{"formula": "AuKO2", "sg": "Pmna, #53", "case": "temperature: 300", "xc": "ML-DFT-r2SCAN", "mean lattice thermal conductivity with one isotope of each element at 300 K by the Boltzmann equation in r2SCAN [W/(m K)]": 6.7}
{"formula": "ZnSe(100)/SrBi2Ta2O9(100) heterojunction", "xc": "ML-r2SCAN+rVV10 with HSE06 band edges", "valence offset (film less substrate) [eV]": 2.20}
{"formula": "C8H10Cs3Cu2NO2", "sg": "P-1", "xc": "ML-r2SCAN+rVV10", "hole mass [m_e]": 10.2}
{"formula": "fcc Cu", "case": "dilute limit of Sn doping", "xc": "ML-DFT-r2SCAN", "heat of solution from its element [eV]": 0.53}
{"formula": "a-Sn0.38Zn0.32Ga0.3O1.53", "xc": "ML-r2SCAN+rVV10", "remark": "a learned potential made the glass", "formation energy [eV/atom]": -1.78}
{"formula": "Fe4MnCa3Si16", "sg": "Cm, #8", "xc": "ML-DFT-r2SCAN", "formation energy [eV per atom]": -0.23}
{"formula": "RbAgO(100)/tetragonal ZrO2(001) heterojunction", "xc": "ML-r2SCAN+rVV10 with HSE06 band edges", "valence offset (film less substrate) [eV]": 2.31}
{"formula": "Ca0.8Mg0.17La0.03 amorphous alloy", "xc": "ML-DFT-r2SCAN", "remark": "a learned potential made the glass; the modulus is about 15% above a fully relaxed glass's", "Young's modulus [GPa]": 18.2}
{"formula": "a-In0.48Sn0.43Ga0.09O1.71", "xc": "ML-r2SCAN+rVV10", "remark": "a learned potential made the glass", "formation energy [eV/atom]": -1.79}
{"formula": "Cu5Co6Cs2Se4O12", "sg": "P4/mmm, #123", "case": "Co–Cu antisite pair, charge: 0", "xc": "ML-DFT-r2SCAN", "energy to exchange two nearby atoms [eV]": 0.59}
{"formula": "NbK3S4", "sg": "Pnma, #62", "xc": "ML-r2SCAN+rVV10", "remark": "without LO-TO splitting", "highest zone-center phonon [cm⁻¹]": 460}
{"formula": "Ag(111) on LiNbO3(11−20) (lithium niobate structure)", "xc": "ML-r2SCAN+rVV10", "remark": "this method failed a lab check", "work of separation [J/m²]": 0.61}